# Neural-network predictions for possibly hypothetical materials (not calculations)

Formula  Functional  n-type Schottky barrier height [eV]
Ir(111) bonded to ZnTiO3(10−14)  ML-r2SCAN+rVV10 with HSE06 band edges  1.84
Ag(111) on MgCO3(10−14) (calcite structure)  ML-r2SCAN+rVV10 with HSE06 band edges  2.68